# Neural-network predictions for known or invented materials

fcc Al(111) on a cubic BaSnO3(110) substrate, coincidence cell 3 was studied in ML-r2SCAN+rVV10 (remark: this method failed a lab check), where its ideal work of separation (W_sep) equals 2.02 J/m^2.
cubic Ar(110) on an orthorhombic YCuS2(100) substrate was studied in ML-r2SCAN+rVV10 (remark: this method failed a lab check), where its ideal work of separation (W_sep) equals 0.13 J/m^2.
fluorite CaF2(111) on a β-Mo2N(001) substrate, coincidence cell 3 was studied in ML-r2SCAN+rVV10 (remark: this method failed a lab check), where its ideal work of separation (W_sep) equals 0.88 J/m^2.
cubic SrTiO3(100) on a rutile IrO2(110) substrate was studied in ML-r2SCAN+rVV10 (remark: this method failed a lab check), where its ideal work of separation (W_sep) equals 2.08 J/m^2.